crystal	symmetry	case	functional	change of net moment [μB]
AgTaAs₂S₆	P2/c, #13	neutral V_S center, S-rich chemical potentials	ML-r2SCAN+rVV10	0.0
SrIrF₆	R3̄, #148	neutral V_Sr center, Sr-rich chemical potentials	ML-r²SCAN	2.0
velikite (Cu₂HgSnS₄)	-	neutral V_Hg center, Hg-rich chemical potentials	ML-r²SCAN	0.0
AlHf₄N₃	P6₃/mmc, #194	neutral V_Hf center, Hf-rich chemical potentials	ML-r²SCAN	0.0
Zr₂IrSi₂	C2/m, #12	neutral V_Zr center, Zr-rich chemical potentials	ML-r²SCAN	0.0
C₁₂H₁₁CdCl₂N₅O₃	P1̄, #2	neutral V_O center, O-rich chemical potentials	ML-r2SCAN+rVV10	0.0
NiRhSi₂	P2₁/m, #11	neutral V_Ni center, Ni-rich chemical potentials	ML-r²SCAN	0.0
PtTi3C2	P63/mmc	neutral C vacancy, C-rich	ML-r²SCAN	0.0